| Formula | Theory | Remark | Interface separation energy [J m-2] |
|---|---|---|---|
| tetragonal AlInAs2(100) [zincblende (110)] on top of orthorhombic Sr3GeO(100) | ML-r2SCAN+rVV10 | this method failed a lab check | 1.31 |